# ML estimates for materials that may not exist (not simulated directly)

With ML-r2SCAN meta-GGA, we obtain for VMg2CoN4 (P2_1/c) an estimated energy band gap of 0.35 eV.

With ML-HSE06 hybrid DFT, we obtain for IrNbF6 (Cm) an estimated energy band gap of 2.10 eV.

With ML-r²SCAN+rVV10, we obtain for Na2Ge2Se3 (I-4m2) an estimated energy band gap of 0.81 eV.

Calculations on GaCa2AgS4 (I-42m) (evaluated at temperature T = 300 K) with ML-r2SCAN meta-GGA yield an isotopically pure lattice thermal conductivity of 1.02 W/m·K.

With ML-r2SCAN meta-GGA, we obtain for the (111) surface of Pd5Al3 (Cmmm) a specific surface energy of 1.64 J/m².

With ML-r²SCAN+rVV10, we obtain for N2ScAlSe4 (I-4) an effective mass of electrons of 0.95 m0.

Calculations on NaLi2BO3 (P21/c) with ML-r2SCAN meta-GGA yield an effective mass of electrons of 0.62 m0.

With ML-r2SCAN meta-GGA, we obtain for scandium fluoride (Pnma) (remark: without LO-TO splitting) a highest optical phonon frequency at Γ of 585 cm⁻¹.

With ML-r²SCAN+rVV10, we obtain for the (001) surface of Ni3GeS (Pmc2_1) a work function φ of 5.10 eV.

Calculations on Ga3ScLa2N6 (P-1) with ML-r²SCAN+rVV10 yield a modulus of rigidity of 65 GPa.

Calculations on interstitial Sc in Li3ScO3 (P21/c) with ML-HSE06 hybrid DFT (remark: further charges may be stable) yield a trap level E_t − E_v (0/-) of 5.77 eV.

Calculations on SnNaP3 (R3m) with ML-r²SCAN+rVV10 yield an estimated energy band gap of 0.78 eV.

With ML-r²SCAN+rVV10 with HSE06 band edges, we obtain for the Fe(110)–AlPO4(10−12) interface a φ_Bn of 2.87 eV.

Calculations on amorphous Se59Sb28As13 with ML-r²SCAN+rVV10 (remark: a learned potential made the glass) yield a mass density of 5.00 g/cm^3.

With ML-r²SCAN and r²SCAN+rVV10, we obtain for NbLi3S4 (I-43m) a total (electronic + ionic) dielectric constant of 19.7.

Calculations on MgNb2O6(010) deposited on cubic CdSe(110) with ML-r²SCAN+rVV10 (remark: this method failed a lab check) yield a work of separation (WoS) of 0.44 J/m².

Calculations on amorphous Ta51Sr39Co10 oxynitride with 44% N with ML-r²SCAN+rVV10 (remark: a learned potential made the glass) yield a Young modulus of 82 GPa.

Calculations on PaAlCd2O6 (P2_1/c) with ML-HSE06 hybrid DFT yield an electronic part of the relative permittivity (ε_el) of 4.33.

Calculations on Na migration by the interstitial mechanism in NaAlPbSe3 (I-42d) (charge: 1, path: the easiest) with ML-r²SCAN on a learned potential's paths yield a migration energy of 0.12 eV.

With ML-HSE06+SOC, we obtain for the junction between In0.3125Al0.6875N and Mg0.3125Zn0.6875O grown on Cd0.125Zn0.875O(0001) (remark: this method failed a lab check) a CBO (Mg0.3125Zn0.6875O relative to In0.3125Al0.6875N) of 0.18 eV.

With ML-HSE06 hybrid DFT, we obtain for NaCaMoO4 (Pnma) an estimated energy band gap of 1.63 eV.

Calculations on a neutral Hg monovacancy in HgMg2 (P4/nmm) (mercury chemical potential at its upper limit) with ML-r2SCAN meta-GGA yield a formation energy of 0.83 eV.

Calculations on Ni2RuPdAl4 (R-3m) with ML-r2SCAN meta-GGA yield a plasma frequency of 4.99 eV.

Calculations on Er3Rh3Ti2 (P2221) with ML-r2SCAN meta-GGA yield a plasma frequency of 1.95 eV.